Estimated by a model fitted to DFT

[ML-r2SCAN+rVV10] bcc K(110)/orthorhombic Zr₂Se(100) interface: interface separation energy = 0.7 J m-2
[ML-r2SCAN+rVV10] hexagonal Hf(101̄0)/tetragonal CaMoO₄(001) interface (remark: this method failed a lab check: work of separation): interface separation energy = 3.3 J m-2
[ML-r2SCAN+rVV10] marcasite-type NiSb₂(010)/monoclinic Ba₂ZnO₃(001) interface (remark: this method failed a lab check: work of separation): interface separation energy = 1 J m-2
[ML-r2SCAN+rVV10] cubic ScF₃(110)/rhombohedral BaTiO₃(112̄0) interface: interface separation energy = 2.3 J m-2
[ML-r2SCAN+rVV10] P42/mnm MgSb2O6(100) on F-43m BP(100): interface separation energy = 3.7 J m-2
[ML-r2SCAN+rVV10] F-43m ZnS(110) on Cc Cu2SnS3(010): interface separation energy = 1.3 J m-2
[ML-r2SCAN+rVV10] rhombohedral RbLuO₂(101̄4)/trigonal HfSe₂(0001) interface: interface separation energy = 0.5 J m-2
[ML-r2SCAN+rVV10] monoclinic Nb₂O₅(100)/trigonal GaPO₄(101̄0) interface: interface separation energy = 1 J m-2